Source of all values: a machine-learned model estimating the named method's output, not calculations or measurements. Some random noise has been added.

The predicted segregation energy (dopant energy at the best interface site minus that inside the semiconductor) for a single N atom replacing Si at the boundary between Si(110) and a film of NbGe2 (CrSi2 type) (remark: an idealized interface), using ML-estimated r2SCAN, is -2.63 eV.
For the relaxed separation energy per unit area of Ba(110) in contact with N-ended antiperovskite-type Ti3AlN(001) across an interface containing 1.4e15 atoms/cm² of C (remark: not checked against measurements), ML-estimated r2SCAN yields 2.6 J/m².
For the relaxed work of separation (impurity left on the energetically preferred surface) for the Bi(0001)/CuAl2-type Ta2Si(101) boundary decorated with a sheet density of 1.1e15 N atoms per cm² (remark: this method has passed no lab check, and failed one on pairs that react), the ML-estimated r2SCAN+rVV10 value is 0.4 J/m2.
The neutral complex binding energy obtained with ML-estimated HSE06 for Mg occupying one Si site and Cd occupying one Si site side by side in SiGe, ordered as zinc blende (the real alloy is random) is 0.37 eV.
In this work, the defect-pair binding energy for the Hf_i defect and an extra Fe atom between lattice sites on neighbouring sites in SiGe, ordered as zinc blende (the real alloy is random) (remark: all defects neutral) at the ML-estimated HSE06 level is 1.4 eV.
The ML-estimated HSE06 result for the neutral binding energy (referenced to the two isolated neutral defects, positive if pairing is favoured) of the nearest-neighbour configuration of the Cl_i defect and the Ag interstitial in InGaAs2 (P-4m2) is 0.7 eV.
With the ML-estimated r2SCAN+rVV10 functional, the relaxed separation energy per unit area for the In(101)/aluminium diboride-type MgB2(10-11) junction incorporating 3.0e14 H atoms per square centimetre (remark: this method has passed no lab check, and failed one on pairs that react) works out to 0.9 J/m2.
Q: What is the ML-estimated HSE06 defect-pair binding energy (all species neutral, positive for attraction) for a single As atom replacing O and the Cl_i defect on neighbouring sites in anatase TiO2? A: about 2.6 eV.
Turning to S occupying one Ge site at an interface site in the amorphous TiZrO4/Ge(001) stack (remark: an idealized interface; a learned potential made the glass), the ML-estimated r2SCAN segregation energy per atom (most stable interface position minus a position inside the semiconductor) amounts to -1.7 eV.
At the ML-estimated HSE06 level, the pair dissociation energy (energy needed to split the neutral pair into isolated neutral defects) for SiGe, ordered as zinc blende (the real alloy is random) containing a single In atom replacing Si and the Bi_Ge substitutional defect as nearest neighbours is 1.4 eV.
